Estimates, from a fitted model

# ML-estimated formation enthalpy [eV atom⁻¹]; ML-estimated thermal conductivity [W/(m K)]
SrCo<sub>2</sub> is 0.11 13
Ca2HfF8 is -4.18 2.1
Gd<sub>0.14</sub>La<sub>0.86</sub>CoO<sub>2.968</sub> is -2.61 3.9
Pt<sub>3</sub>Si is -0.59 5.4
Ce<sub>2</sub>TiN<sub>3</sub> is -1.81 4.7
ZnSb3S6 is -0.40 1.1
Ga4CO4 is -1.72 9
F6Li2Sn (space group P-3m1) is -2.99 4.3
LuCr<sub>5</sub> is 0.05 18
RbIBr<sub>2</sub> is -1.12 0.50
Ca<sub>3</sub>LuSi<sub>6</sub>NiGe<sub>2</sub> is -0.54 17
TaSi is -0.51 25
Cu8SnTe6 is -0.17 1.1
Gd<sub>3</sub>Fe<sub>4</sub> is -0.10 6.8
CsSn<sub>3</sub> is -0.27 0.9
As₂EuI₆La₆S₁₀ is -1.82 0.76